Estimated by a model fitted to DFT

crystal & symmetry & case & method & binding energy (neutral defects, energy cost of separating the pair) [eV] \\
\hline
cubic Y2O3 & Ia-3 & Se on O's site next to a vacancy of O & ML-estimated HSE06 & 0.47 \\